compound  symmetry  functional  remark  result
Ag3SF2  Immm, orthorhombic  ML-r2SCAN meta-GGA  -  ρ(300 K) 80 uOhm cm
NiB(010) [Cmcm]/NdBO3(100) [Pnma] Schottky contact  -  ML-r2SCAN+rVV10 with HSE06 band edges  this method failed a lab check; 4f levels left out  Schottky barrier Φn 3.3 eV
CaAg2Sn2  P-6, hexagonal  ML-r2SCAN meta-GGA  -  E_form -0.3 eV/atom
film of CoGa3(001) [P4_2/mnm] on Al2O3(100) [C2/m]  -  ML-r2SCAN+rVV10  this method failed a lab check  work of separation (WoS) 0.6 J m-2
MnSnO3  P6_322, hexagonal  ML-TASK  -  estimated energy band gap 1.4 eV
CaLa3Mn4In2Sn6  I4/mmm  ML-r2SCAN meta-GGA  -  E_form -0.6 eV/atom
Ca2Au(112) surface  Pnma, orthorhombic  ML-r2SCAN meta-GGA  -  work function Φ 2.9 eV
LaCu2/4H-SiC(0001) interface  -  ML-r2SCAN with HSE06 band edges  this method failed a lab check  Schottky barrier Φn 1.2 eV